These calculated values have been blurred a little, so none is exact

Q: What does approximate HSE give for the fluorine-vacancy pair (F$_{\mathrm{O}}$–Vac$_{\mathrm{Hf}}$) in ferroelectric orthorhombic HfO$_{2}$ (remark: F_O–v_Hf(+1) can rearrange into a lower defect; the host may rearrange around F_O–v_Hf(+1); the host may rearrange around F_O–v_Hf(0); F_O–v_Hf can rearrange into a lower defect)?
A: The transition level above valence band (+1/0) is 0.22 eV.